Machine-learning estimates for real and hypothetical materials (not first-principles results):

ML-hybrid DFT (HSE06) predicts that amorphous Si97Al3 oxide (remark: a learned potential made the glass) has an estimated Eg including tail states of 6.26 eV.

an ML model of a dielectric-dependent hybrid with spin–orbit coupling predicts that the interface of SrxPb1−xZrO3 (x = 0.5) with potassium niobate (substrate: LaScO3(001)) (remark: this method failed a lab check) has a VBO (first layer − the second layer) of 0.72 eV.

ML-DFT (r2SCAN) predicts that Ba2LaGe2 (R-3m) has an estimated band gap of 0.00 eV.

ML-DFT (r2SCAN) predicts that a pair of Ni_Co and Co_Ni antisite defects in LaNi2Co2 (I4/mmm) (charge: 0) has a formation energy of a close antisite pair of -0.06 eV.